Machine-learning estimates for possibly hypothetical materials

ML-r²SCAN+rVV10 with HSE06 band edges predicts that monolayer PtTe2/HfN (100) (remark: this method failed a lab check) has a Schottky barrier Φn of 0.69 eV.
ML-r²SCAN+rVV10 with HSE06 band edges gives monolayer WSi2N4 on Pb(100) (remark: this method failed a lab check) a Schottky barrier Φn of 0.78 eV.
ML-r²SCAN+rVV10 with HSE06 band edges gives monolayer WSe2/PtTe (remark: this method failed a lab check) a Schottky barrier Φn of 1.25 eV.
ML-r²SCAN+rVV10 with HSE06 band edges gives monolayer MoS2/Cd (10-10) (remark: this method failed a lab check) a Schottky barrier Φn of 0.35 eV.
ML-r²SCAN+rVV10 with HSE06 band edges predicts that monolayer SnSe2/Sb (0001) (remark: this method failed a lab check) has a Schottky barrier Φn of 0.13 eV.
ML-r²SCAN+rVV10 with HSE06 band edges predicts that monolayer GaTe on VTe2 (remark: this method failed a lab check) has a Schottky barrier Φn of 1.21 eV.
ML-r²SCAN+rVV10 with HSE06 band edges gives monolayer HfSe2 on TiN(100) (remark: this method failed a lab check) a Schottky barrier Φn of 0.14 eV.
ML-r²SCAN+rVV10 with HSE06 band edges gives monolayer Sb2Te3/CoSi2 (111) (remark: this method failed a lab check) a Schottky barrier Φn of -0.03 eV.
ML-r²SCAN+rVV10 with HSE06 band edges predicts that monolayer h-BN on TaS2 (remark: this method failed a lab check) has a Schottky barrier Φn of 3.99 eV.
ML-r²SCAN+rVV10 with HSE06 band edges gives monolayer Bi2Se3/TaC (100) (remark: this method failed a lab check) a Schottky barrier Φn of -0.89 eV.
ML-r²SCAN+rVV10 with HSE06 band edges predicts that monolayer Bi2Se3/Co (0001) (remark: this method failed a lab check) has a Schottky barrier Φn of -0.80 eV.
ML-r²SCAN+rVV10 with HSE06 band edges predicts that monolayer antimonene on Ti(10-11) (remark: this method failed a lab check) has a Schottky barrier Φn of 1.03 eV.
ML-r²SCAN+rVV10 with HSE06 band edges gives monolayer MoSe2/Cd (0001) (remark: this method failed a lab check) a Schottky barrier Φn of 0.38 eV.
ML-r²SCAN+rVV10 with HSE06 band edges gives monolayer MoSSe (S side down)/Ti2CCl2 (remark: this method failed a lab check) a Schottky barrier Φn of 0.38 eV.
ML-r²SCAN+rVV10 with HSE06 band edges predicts that monolayer arsenene on ZrN(100) (remark: this method failed a lab check) has a Schottky barrier Φn of 0.31 eV.
ML-r²SCAN+rVV10 with HSE06 band edges predicts that monolayer MoSi2N4 on Ir(111) (remark: this method failed a lab check) has a Schottky barrier Φn of 1.22 eV.
ML-r²SCAN+rVV10 with HSE06 band edges gives monolayer BiOCl/NbS2 (remark: this method failed a lab check) a Schottky barrier Φn of 1.57 eV.
ML-r²SCAN+rVV10 with HSE06 band edges gives monolayer h-BN on Ti2CCl2 (remark: this method failed a lab check) a Schottky barrier Φn of 3.68 eV.
ML-r²SCAN+rVV10 with HSE06 band edges gives monolayer ZrNCl on graphite (remark: this method failed a lab check) a Schottky barrier Φn of 0.24 eV.
ML-r²SCAN+rVV10 with HSE06 band edges predicts that monolayer antimonene/Ru (10-11) (remark: this method failed a lab check) has a Schottky barrier Φn of 0.95 eV.
ML-r²SCAN+rVV10 with HSE06 band edges predicts that monolayer h-BN/Cu3Au (111) (remark: this method failed a lab check) has a Schottky barrier Φn of 3.27 eV.
ML-r²SCAN+rVV10 with HSE06 band edges gives monolayer HfS2 on Ir(111) (remark: this method failed a lab check) a Schottky barrier Φn of 0.58 eV.
ML-r²SCAN+rVV10 with HSE06 band edges gives monolayer ZrS2/CoSi2 (110) (remark: this method failed a lab check) a Schottky barrier Φn of 0.43 eV.
ML-r²SCAN+rVV10 with HSE06 band edges predicts that monolayer WSSe (S side down)/Al (111) (remark: this method failed a lab check) has a Schottky barrier Φn of 0.38 eV.